Output of a DFT surrogate for possibly hypothetical materials (not first-principles results).

Formula; Symmetry; System; Theory; Antisite pair formation energy (nearby sites) [eV]
HfV6Si4; R-3m; Si_Hf + Hf_Si antisite pair, charge: 0; ML-r²SCAN; 3.0